crystal	space group	method	phonon contribution to the Helmholtz free energy (T = 200 K) [meV atom⁻¹]
BiCuO$_{3}$Sr	P2$_{1}$/m	ML-r2SCAN meta-GGA	25.1
Ba$_{2}$MnO$_{6}$Pt	P-3m1	ML-r2SCAN+U+rVV10	44.9